Surrogate-model predictions

surrogate r2SCAN gives interstitially diffusing Zr in the +4 charge state in hexagonal La2O3 a migration enthalpy of 1.69 eV. estimated HSE06 gives a nearest-neighbor pair of a Co_i interstitial and C in place of one Si atom in diamond cubic Si (Fd-3m) a pair binding energy (C_Si(0) + Co_i(0) → C_Si–Co_i(0)) of 0.08 eV. surrogate HSE06 predicts that B on the Ge sublattice next to the Sb-on-Ge substitution in germanium has a neutral-state association energy of 1.09 eV. ML-estimated HSE06 predicts that calcium at a zirconium site next to hafnium in place of one zirconium atom in monoclinic ZrO2 (remark: shallow levels aren't counted) has a position of the 0/-2 level above the VBM of 1.26 eV. ML-predicted HSE06 predicts that As on C moving with a neighbouring V_C [-2] in SiC (P63mc) (4H) has a migration energy of 3.76 eV. estimated HSE06 predicts that a nearest-neighbor pair of a Be_i interstitial and a Ni_Ca substitution in fluorite CaF2 has a binding energy associated with Ni_Ca(0) + Be_i(+2) → Ni_Ca–Be_i(+2) of 0.63 eV. ML-HSE06 predicts that a nearest-neighbor pair of a missing O atom and a Nb_In substitution in bixbyite In2O3 (remark: shallow levels aren't counted) has a transition level above valence band (+4/+2) of 2.08 eV. ML-HSE06 predicts that an extra Cr atom between lattice sites immediately neighbouring the Ti_Hf substitutional defect in baddeleyite-type HfO2 has an energy lowering upon pairing, Ti_Hf(-1) + Cr_i(-1) → Ti_Hf–Cr_i(-2) of 0.32 eV. estimated HSE06 predicts that a B_Ga substitution paired with Cl substituting for N in wurtzite GaN (remark: shallow levels aren't counted) has an energy of the +2/0 transition above the valence band top of 2.94 eV. ML-predicted HSE06 predicts that sodium on the silicon site beside substitutional arsenic on the silicon sublattice in alpha-quartz SiO2 has a binding energy (positive if they attract) (Fermi level at the conduction band's bottom) of -1.33 eV. ML-predicted HSE06 predicts that Cd replacing a C atom paired with a Na atom at an interstitial site in C (Fd-3m) has an energy gain upon Cd_C(0) + Na_i(+1) → Cd_C–Na_i(+1) of 1.77 eV. estimated HSE06 gives a Sb_Ti substitution next to a missing O atom in rutile (TiO2) a charge-conserving binding energy for Sb_Ti(0) + v_O(+1) → Sb_Ti–v_O(+1) of 0.44 eV.